Values estimated by a neural network for materials that may not exist:

With ML-r2SCAN+rVV10, we obtain for monolayer GaTe on TaN(110) a work of separation without relaxation of 1.56 J/m2.